Task: estimate the ML-r²SCAN result for InSiO3 (C2/c).
Answer: shear modulus 50 GPa

Q: What does ML-r2SCAN+rVV10 give for the (130) surface of SrCaBaAs2 (Cmc21)?
A: The ionization energy is 3.07 eV.